Approximate values from a learned model:

formula & theory & remark & result \\
\hline
BP(110)/ZnGa$_{2}$O$_{4}$(100) heterojunction, coincidence cell 2 & ML-r2SCAN+rVV10 with HSE06 band edges & - & valence band lineup (BP measured from ZnGa$_{2}$O$_{4}$) 3.23 eV \\
P42/mnm FeF2(101) on P3221 SiO2(10-10) & ML-r2SCAN+rVV10 with HSE06 band edges & - & valence band lineup (FeF$_{2}$ measured from SiO$_{2}$) 3.45 eV \\
WO$_{3}$(001)/Zr$_{3}$GeO$_{8}$(001) heterojunction & ML-r2SCAN+rVV10 with HSE06 band edges & - & valence band lineup (WO$_{3}$ measured from Zr$_{3}$GeO$_{8}$) -0.51 eV \\
ZrCoBi(100)/Cd$_{2}$GeAs$_{4}$(001) heterojunction & ML-r2SCAN+rVV10 with HSE06 band edges & - & valence band lineup (ZrCoBi measured from Cd$_{2}$GeAs$_{4}$) -0.37 eV \\
cubic PbTiO$_{3}$(100)/CaS(100) heterojunction & ML-r2SCAN+rVV10 with HSE06 band edges & - & valence band lineup (PbTiO$_{3}$ measured from CaS) -0.95 eV \\
Si(111)/ZnO(0001)A heterojunction & ML-r2SCAN+rVV10 with HSE06 band edges & - & valence band lineup (Si measured from ZnO) 1.79 eV \\
CaO$_{2}$(001)/CaF$_{2}$(111) heterojunction & ML-r2SCAN+rVV10 with HSE06 band edges & - & valence band lineup (CaO$_{2}$ measured from CaF$_{2}$) 3.33 eV \\
InSb(110)/PbO(100) heterojunction & ML-r2SCAN+rVV10 with HSE06 band edges & - & valence band lineup (InSb measured from PbO) 1.08 eV \\
Fm-3m KF(100) on I41/a CaMoO4(101), fit 2 & ML-r2SCAN+rVV10 with HSE06 band edges & - & valence band lineup (KF measured from CaMoO$_{4}$) -1.59 eV \\
Bi$_{2}$MgO$_{6}$(110)/hexagonal GaN(11$\bar{2}$0) heterojunction & ML-r2SCAN+rVV10 with HSE06 band edges & - & valence band lineup (Bi$_{2}$MgO$_{6}$ measured from GaN) -0.89 eV \\
I4/mmm Bi2O2Se(112) on R-3m Sb2Te2Se(0001) & ML-r2SCAN+rVV10 with HSE06 band edges & - & valence band lineup (Bi$_{2}$O$_{2}$Se measured from Sb$_{2}$Te$_{2}$Se) -0.46 eV \\
Cu$_{2}$ZnGeSe$_{4}$(101)/CuGaSe$_{2}$(110) heterojunction & ML-r2SCAN+rVV10 with HSE06 band edges & - & valence band lineup (Cu$_{2}$ZnGeSe$_{4}$ measured from CuGaSe$_{2}$) 0.13 eV \\
YCuS$_{2}$(001)/CuInS$_{2}$(110) heterojunction & ML-r2SCAN+rVV10 with HSE06 band edges & - & valence band lineup (YCuS$_{2}$ measured from CuInS$_{2}$) -0.69 eV \\
F-43m ScPdSb(110) on Pnma Bi2S3(100) & ML-r2SCAN+rVV10 with HSE06 band edges & - & valence band lineup (ScPdSb measured from Bi$_{2}$S$_{3}$) 1.86 eV \\
Bi$_{2}$Te$_{2}$S(0001)/KInTe$_{2}$(110) heterojunction & ML-r2SCAN+rVV10 with HSE06 band edges & - & valence band lineup (Bi$_{2}$Te$_{2}$S measured from KInTe$_{2}$) -0.84 eV \\
NiO(100)/NaBr(100) heterojunction & ML-r2SCAN+rVV10 with HSE06 band edges & - & valence band lineup (NiO measured from NaBr) 1.38 eV \\
hexagonal BN(0001)/CoAl$_{2}$O$_{4}$(110) heterojunction & ML-r2SCAN+rVV10 with HSE06 band edges & - & valence band lineup (BN measured from CoAl$_{2}$O$_{4}$) 0.47 eV \\
HgF$_{2}$(110)/PdSe(110) heterojunction & ML-r2SCAN+rVV10 with HSE06 band edges & - & valence band lineup (HgF$_{2}$ measured from PdSe) -1.64 eV \\
InBO$_{3}$(10$\bar{1}$4)/WO$_{3}$(001) heterojunction & ML-r2SCAN+rVV10 with HSE06 band edges & - & valence band lineup (InBO$_{3}$ measured from WO$_{3}$) 0.32 eV \\
Ba$_{3}$SiO$_{5}$(112)/PbS(110) heterojunction & ML-r2SCAN+rVV10 with HSE06 band edges & - & valence band lineup (Ba$_{3}$SiO$_{5}$ measured from PbS) -0.97 eV \\
Fm-3m GeTe(100) on P63/mmc InGaO3(11-20) & ML-r2SCAN+rVV10 with HSE06 band edges & - & valence band lineup (GeTe measured from InGaO$_{3}$) 3.52 eV \\
P63/mmc LaSeF(0001) on P4/nmm SnO(001) & ML-r2SCAN+rVV10 with HSE06 band edges & - & valence band lineup (LaSeF measured from SnO) -0.75 eV \\
GdVO$_{4}$(110)/Te$_{2}$SO$_{7}$(110) heterojunction & ML-r2SCAN+rVV10 with HSE06 band edges & 4f levels left out & valence band lineup (GdVO$_{4}$ measured from Te$_{2}$SO$_{7}$) -0.79 eV \\
SrMoO$_{4}$(001)/AgTcO$_{4}$(001) heterojunction & ML-r2SCAN+rVV10 with HSE06 band edges & - & valence band lineup (SrMoO$_{4}$ measured from AgTcO$_{4}$) -0.72 eV \\
BiScO$_{3}$(010)/BaMg$_{2}$P$_{2}$(0001) heterojunction & ML-r2SCAN+rVV10 with HSE06 band edges & - & valence band lineup (BiScO$_{3}$ measured from BaMg$_{2}$P$_{2}$) -2.14 eV \\
ZnO(0001)A/Si(111) heterojunction, coincidence cell 4 & ML-r2SCAN+rVV10 with HSE06 band edges & - & valence band lineup (ZnO measured from Si) -1.52 eV \\
CaS(100)/SiO$_{2}$(001) (P4$_{1}$2$_{1}$2) heterojunction, coincidence cell 2 & ML-r2SCAN+rVV10 with HSE06 band edges & - & valence band lineup (CaS measured from SiO$_{2}$) 2.65 eV \\
rhombohedral GeTe(11$\bar{2}$0)/Bi$_{2}$SiO$_{5}$(110) heterojunction & ML-r2SCAN+rVV10 with HSE06 band edges & - & valence band lineup (GeTe measured from Bi$_{2}$SiO$_{5}$) 2.77 eV \\
Bi$_{12}$SiO$_{20}$(100)/Sr$_{3}$P$_{2}$O$_{8}$(01$\bar{1}$5) heterojunction, coincidence cell 2 & ML-r2SCAN+rVV10 with HSE06 band edges & - & valence band lineup (Bi$_{12}$SiO$_{20}$ measured from Sr$_{3}$P$_{2}$O$_{8}$) 1.06 eV \\
Nd$_{2}$O$_{2}$Se(01$\bar{1}$1)/TeO$_{2}$(110) heterojunction & ML-r2SCAN+rVV10 with HSE06 band edges & 4f levels left out & valence band lineup (Nd$_{2}$O$_{2}$Se measured from TeO$_{2}$) 1.37 eV \\
Fm-3m SrF2(110) on P63/mmc SrAgP(10-10) & ML-r2SCAN+rVV10 with HSE06 band edges & - & valence band lineup (SrF$_{2}$ measured from SrAgP) -6.30 eV \\
BiInO$_{3}$(110)/CuSbS$_{2}$(001) heterojunction & ML-r2SCAN+rVV10 with HSE06 band edges & - & valence band lineup (BiInO$_{3}$ measured from CuSbS$_{2}$) -1.43 eV \\